| Compound | Space group | Functional | Result |
|---|---|---|---|
| B2TeS2 | I41md | ML-DFT-r2SCAN | binding energy E_pol of a hole polaron 15 meV |
| In0.625Al0.375Sb/In0.75Al0.25Sb heterojunction on InSb(110) | - | ML-HSE06 with spin–orbit coupling | estimated energy gap of In0.75Al0.25Sb 0.35 eV |
| AgVOBr4 | C2 | ML-r²SCAN+rVV10 shifted to the HSE06 gap | Δn(λ → ∞) 0.7 |
| C18H24FeF14O6 | R-3, No. 148 | ML-r²SCAN+rVV10 | energy offset between the first and second valence bands 0.53 eV |